Compound, Symmetry, Functional, Formation energy [eV per atom]
trigonal La3B2S, "P-3m1, no. 164", ML-r2SCAN+rVV10, -0.94